Properties predicted by machine learning for real and hypothetical materials

* LiCuGa2Se4 [I-4, No. 82]: ML-HSEsol estimated electronic band gap 2.08 eV
* Li3Mg2Be2Al3Te10 [P21]: ML-r2SCAN meta-GGA high-frequency dielectric constant ε_∞ (r2SCAN) 5.69
* Ba3Mg2Ga9 [Immm]: ML-r2SCAN meta-GGA estimated electronic band gap 0.00 eV
* Sr3Mg2Cu2As4 [P-3m1], La on Sr's site, in the growth that favours it most: ML-r²SCAN with HSE06 band edges (remark: further charges may be stable) formation energy (E_F = E_g/2) 0.75 eV
* ordered ZnGeSb0.5As1.5 [P2221, No. 17], (011) slab: ML-r2SCAN meta-GGA specific surface energy 0.65 J/m²
* Zr-terminated calcium zirconate (010) with a lead(001) overlayer: ML-r²SCAN+rVV10 (remark: this method failed a lab check) W_sep 0.53 J/m²
* La4NiTi2N7 [P42/mmc, No. 131]: ML-r2SCAN meta-GGA bulk modulus K 141 GPa
* junction between In0.5Ga0.5As0.9375Sb0.0625 and GaAs1−xSbx (x = 0.5), pseudomorphic on InP(001): ML-HSE06 + spin-orbit coupling (remark: this method failed a lab check) valence band discontinuity ΔE_v (positive if higher in In0.5Ga0.5As0.9375Sb0.0625) -0.29 eV
* SrZr2Te5 [P21/c, No. 14]: ML-r²SCAN+rVV10 bulk modulus K 37.2 GPa
* Th2Ni2GaBi [R3m]: ML-r2SCAN meta-GGA bulk modulus K 100 GPa
* Y2InO4Br [Cmcm], (310) surface: ML-DFT (PBEsol) specific surface energy 0.83 J/m²
* Th2(TiN2)N2 [P-3m1, No. 164]: ML-HSE06 hybrid DFT estimated electronic band gap 1.68 eV
* LaYGa2Ge2 [Pmm2, No. 25]: ML-r2SCAN meta-GGA estimated electronic band gap 0.00 eV
* melt-quenched amorphous Mg0.68Hf0.18Ta0.14Ox: ML-r²SCAN+rVV10 (remark: a learned potential made the glass) formation energy E_f -3.13 eV atom⁻¹
* Ba2SbI [R-3m, No. 166]: ML-HSE06 hybrid DFT ε_inf 5.86
* hexagonal GdCu5, (0001) slab: ML-RPBE RPBE-calculated adsorption energy E_ads for CO -0.90 eV
* junction between β-AlxIn1−xGaO3 (x = 0.5) and β-(AlxGa1−x)2O3 (x = 0.625), pseudomorphic on β-Al0.5Ga1.5O3(001): an ML model of a dielectric-dependent hybrid + spin-orbit coupling (remark: this method failed a lab check) valence band discontinuity ΔE_v (positive if higher in β-Al0.5In0.5GaO3) 0.51 eV
* amorphous Si42B33Bi17Ge8 oxide: ML-r²SCAN+rVV10 (remark: a learned potential made the glass) formation energy E_f -2.47 eV atom⁻¹
* MnCoAl2 [I4/mmm, No. 139], (111) slab: ML-r2SCAN meta-GGA specific surface energy 1.99 J/m²
* melt-quenched amorphous Ta0.49Al0.37Si0.14Ox: ML-r2SCAN meta-GGA (remark: a learned potential made the glass) energy of formation -2.99 eV atom⁻¹
* BaPdSe2 [I41/amd], neutral Se vacancy, Se-rich: ML-r²SCAN+rVV10 defect formation energy 2.50 eV
* LiFe(SeO4)2 [C2/m, No. 12]: ML-HSE06 hybrid DFT estimated electronic band gap 3.67 eV
* junction between Al0.4375Ga0.5625As0.6875P0.3125 and Al0.8125Ga0.1875As0.3125P0.6875, pseudomorphic on GaP0.9375Sb0.0625(001): ML-HSE06 + spin-orbit coupling (remark: this method failed a lab check) conduction band discontinuity ΔE_c (positive if higher in Al0.8125Ga0.1875As0.3125P0.6875) -0.26 eV
* Sr4Ru6O18Cl [I23, No. 197], (100) slab: ML-r2SCAN meta-GGA specific surface energy 0.96 J/m²
* SrPaUS6 [P-31c, No. 163]: ML-r²SCAN+rVV10 (remark: without LO-TO splitting) highest-frequency Γ mode without LO–TO splitting 354 cm^-1
* FeNbMoO7 [P-1, No. 2], (100) slab, from the bulk band edges: ML-r²SCAN+U VBM depth below vacuum 8.09 eV
* CaAu2B2 [Fddd, No. 70]: ML-r2SCAN meta-GGA electrical resistivity at 300 K 49 μΩ cm
* Ca3Al3NbSi2O14 [P321], Pr on Ca's site: ML-r²SCAN with HSE06 band edges (remark: further charges may be stable; 4f levels left out) E(0/+) - E_VBM 4.39 eV
* ordered ZnSe0.8S0.2 [R3m, No. 160], substitutional Sn impurity at the Zn site: ML-r²SCAN with HSE06 band edges (remark: further charges may be stable) E(0/+) - E_VBM 1.43 eV
* FeNi3P2O9 [P21/c, No. 14]: ML-r2SCAN meta-GGA ε_inf 3.74
* Ca3Ni4Sn4 [Pm, No. 6]: ML-r2SCAN meta-GGA bulk modulus K 74 GPa
* cubic strontium sulfide (100)/trigonal Mg4Ta2O9(0001) interface: ML-r²SCAN+rVV10 (remark: this method failed a lab check) W_sep 0.97 J/m²